Values estimated by a neural network:

| compound | space group | method | L* |
|---|---|---|---|
| CoZnAl2 | Fm-3m | ML-r2SCAN | 79.9 |